Values estimated by a neural network for possibly hypothetical materials.

orthorhombic Pa2Cr3Cu5O17 (space group Imm2) was studied in ML-r2SCAN meta-GGA, where its bulk modulus B0 equals 151 GPa.

monoclinic Li5NbO5 (space group C2/c) was studied in ML-DD-r2SCANH with spin-orbit coupling, where its estimated bandgap energy equals 6.58 eV.

the (100) orthorhombic Sc2RhSn surface (space group Ama2) was studied in ML-r2SCAN meta-GGA, where its work function φ equals 3.35 eV.

Within ML-r2SCAN with HSE06 band edges, Mg2La on Si(001), with segregated B (remark: this method failed a lab check) is found to have an electron injection barrier of 0.27 eV.

the YC2/AlSb(001) metal-semiconductor junction was studied in ML-r2SCAN with HSE06 band edges (remark: this method failed a lab check), where its electron injection barrier equals 0.71 eV.

The (10-11) facet of hexagonal diberyllium carbide (Be2C) (space group P63mc) was studied in an ML model of the study of adsorption in HSE06+D4 (starting from r2SCAN's structures), where its HSE06+D4 adsorption energy of oxygen equals -0.23 eV.

A neutral silver vacancy defect (Vac_{Ag}) in tetragonal Tl2Ag2ZrTe4 (space group P42/mcm) (Ag-rich chemical potentials) was studied in ML-r2SCAN meta-GGA, where its energy of formation equals 0.72 eV.

Within ML-r2SCAN+rVV10, a chalcopyrite MgGeAs2(110)/orthorhombic perovskite BaPbO3(100) stack (remark: this method failed a lab check) is found to have a work of separation of 2.32 J/m².

amorphous Ge20Mg33Te47 was studied in ML-r2SCAN+rVV10 (remark: a learned potential made the glass), where its formation energy per atom (E_form) equals -0.48 eV/atom.

Within ML-r2SCAN meta-GGA, amorphous HfO2 covered by Ti3Sc (remark: a learned potential made the glass) is found to have an unrelaxed W_sep of 4.27 J/m².

Within ML-r2SCAN meta-GGA, monoclinic Th3Sc2USn3 (space group Pm) is found to have a bulk modulus B0 of 71 GPa.

ZrMoN2 (space group Immm) was studied in ML-r2SCAN meta-GGA, where its elastic shear modulus equals 152 GPa.

Sr as a dilute alloying solute in hexagonal titanium (Ti) (space group P63/mmc) was studied in ML-r2SCAN meta-GGA, where its solution enthalpy referenced to the pure solute element equals 3.34 eV.

tetragonal HgSbO3 (space group P41212) was studied in ML-HSE06 hybrid DFT, where its estimated bandgap energy equals 2.68 eV.

Within ML-r2SCAN meta-GGA, hexagonal CaGa2P2 (space group P63/mmc) (at T = 300 K) is found to have an isotopically pure κph of 10.2 W/(m K).

Within ML-r2SCAN meta-GGA, amorphous HfSiO4 covered by IrRu (remark: a learned potential made the glass) is found to have an unrelaxed W_sep of 1.07 J/m².

Within ML-r2SCAN+rVV10 with HSE06 band edges, a film of orthorhombic RuP2(101) on sillenite-type Bi12SiO20(100) is found to have a valence band offset (RuP2 relative to Bi12SiO20) of 1.84 eV.

the (110) tetragonal RaSr3As2O surface (space group I4mm) was studied in ML-r2SCAN+rVV10, where its E_surf equals 0.74 J/m².

Within ML-r2SCAN meta-GGA, monoclinic Au8Hf2O15 (space group C2/c) is found to have a formation enthalpy of -0.93 eV/atom.

Within ML-r2SCAN with HSE06 band edges, the PdH/AlGaN2(000-1) metal-semiconductor junction (remark: this method failed a lab check) is found to have an electron injection barrier of 1.72 eV.

Within ML-r2SCAN+rVV10, Mg(0001)/Zr-ended CaZrO3(010) (orthorhombic perovskite structure) (remark: this method failed a lab check) is found to have a work of separation of 0.90 J/m².

Within ML-DFT (PBEsol), Hf2NbBi (space group P4/mmm) is found to have a bulk modulus B0 of 126 GPa.

orthorhombic Hg2SiSe4 (space group Fddd) was studied in ML-r2SCAN meta-GGA, where its high-frequency dielectric constant ε∞ equals 7.72.

the (111) cubic Sc6Pb2O surface (space group Fm-3m) was studied in ML-r2SCAN meta-GGA, where its E_surf equals 0.95 J/m².